A fitted model's guesses for materials that may not exist (not calculations)

ML-DFT-HSE06 gives OsTc3N2 [#187] an estimated band gap of 0.0 eV. ML-r2SCAN+rVV10 with HSE06 band edges predicts that La2Hf2O7(110) (Fd-3m) with a LaOF(100) (P4/nmm) overlayer has a valence offset (film less substrate) of 0.3 eV. ML-DFT-r2SCAN predicts that SbF2As [R3m] has a hole mass of 0.9 m_e. ML-r2SCAN+U gives Li4V3OF11 [#1] (remark: without LO-TO splitting) a highest zone-center phonon frequency of 683 cm-1. ML-r2SCAN+rVV10 with HSE06 band edges predicts that Ti2AlN(0001) (P63/mmc) on a CaMg2As2(0001) (P-3m1) substrate (remark: this method failed a lab check) has an electron barrier of 0.3 eV. ML-DFT-r2SCAN predicts that a-ZrO2 covered by WZn (remark: a learned potential made the glass; this method failed a lab check) has an effective work function of 3.9 eV. ML-r2SCAN+rVV10 predicts that Zr(0001)/In2O3(110) (bixbyite type) (remark: this method failed a lab check) has a work of separation of 4.0 J/m². ML-r2SCAN+rVV10 gives non-crystalline NbAlScTaOx (Nb:Al:Sc:Ta = 48:29:14:9) (remark: a learned potential made the glass) a density of 4.5 g/cm³. ML-r2SCAN+rVV10 gives Sn4TeS3 [Amm2] (at 300 K) an isotopically pure lattice thermal conductivity of 1.3 W/(m K). ML-r2SCAN+rVV10 gives the (111) surface of HgSc2Se4 [Fd-3m] (from the bulk band edges) an ionization energy of 4.9 eV. ML-r2SCAN+rVV10 with HSE06 band edges gives a gold dopant on a zinc site in Gd3ZnAlS7 [#173] (remark: further charges may be stable) a transition level above valence band (0/-1) of 1.4 eV. ML-DFT-r2SCAN predicts that Ag at infinite dilution in Pd [#223] has a heat of solution from its element of 0.0 eV. ML-HSE06 + spin-orbit coupling predicts that the interface of GaAs0.1875Sb0.8125 with Zn0.0625Cd0.5625Mg0.375S0.375Te0.625, pseudomorphic on In0.875Al0.125As(110) (remark: this method failed a lab check) has a hole barrier from the first layer into the second of 1.1 eV. ML-DD-RSH-CAM predicts that the magnesium self-interstitial in MgS [#225] (remark: further charges may be stable) has a transition level above valence band (+1/0) of 4.1 eV. ML-DFT-r2SCAN predicts that Ti8Ge2Sb(111) [#12] has an adsorption energy of CH3 by r2SCAN of -0.6 eV. ML-DFT-HSE06 gives a lithium dopant on a strontium site in SrMgP3O2N5 [#14] (remark: further charges may be stable) a transition level above valence band (+1/0) of 0.0 eV. ML-r2SCAN+rVV10 predicts that ZnGeP2(100) (I-42d) on top of Sm2O2S(0001) (P-3m1) (remark: this method failed a lab check) has a work of separation of 0.7 J/m². ML-DFT-r2SCAN predicts that La6Rh2Ag [#71] has a plasma frequency of 1.8 eV. an ML model of an optimally tuned hybrid with spin-orbit coupling predicts that Sc2V3O8 [Cmc21] has an estimated band gap of 1.9 eV. ML-DFT-r2SCAN gives an amorphous SiO2/HfO2 stack with an oxide layer whose cations are 75% samarium and 25% zirconium (remark: a learned potential made the glass; this method failed a lab check; the HfO2 is largely crystalline) a threshold shift of -0.40 V. ML-r2SCAN with HSE06 band edges gives ZrRu2 on top of InAlP2(001) (remark: this method failed a lab check) an electron barrier of 0.9 eV. ML-r2SCAN+rVV10 with HSE06 band edges predicts that ZnGa2O4(100) (Fd-3m) with a Ga2AsP(001) (P-4m2) [zincblende (100)] overlayer, lattice match 2 has a valence offset (film less substrate) of 3.2 eV. ML-r2SCAN+rVV10 with HSE06 band edges gives Pt(001) on NaTaO3(120) (orthorhombic perovskite structure) an electron barrier of 1.0 eV. ML-DFT-r2SCAN predicts that Ag2Ir3Ga [#2] has a plasma frequency of 3.8 eV.